Estimated by a model fitted to DFT

{"formula": "orthorhombic PdGe(101)/rhombohedral KSmS2(10-14) interface", "xc": "estimated r²SCAN+rVV10", "remark": "this method failed a lab check: work of separation", "work of separation per unit area [J/m²]": 0.8}
{"formula": "1T-PtTe2(0001)/trigonal Zr5Te6(11-20) interface", "xc": "estimated r²SCAN+rVV10", "work of separation per unit area [J/m²]": 0.9}
{"formula": "fcc Ag(110)/pyrochlore Gd2Sn2O7(110) interface", "xc": "estimated r²SCAN+rVV10", "remark": "this method failed a lab check: work of separation", "work of separation per unit area [J/m²]": 0.7}
{"formula": "R-3m Sr2NBr(10-14) on I41/amd CaCrO4(100)", "xc": "estimated r²SCAN+rVV10", "work of separation per unit area [J/m²]": 0.7}